triclinic S42H24N4 (P-1, No. 2) was studied in ML-r2SCAN+rVV10, where its electron effective mass m* equals 4.0 m_0.
Within ML-r2SCAN, triclinic LaCaBaSbO6 (P-1, No. 2) is found to have an electron effective mass m* of 0.70 m_0.
Within ML-r2SCAN+rVV10, triclinic C16H30Ge2 (P-1, No. 2) is found to have an electron effective mass m* of 2.48 m_0.
Within ML-r2SCAN+rVV10, TlLaHgTe3 (Cmcm) is found to have an electron effective mass m* of 0.38 m_0.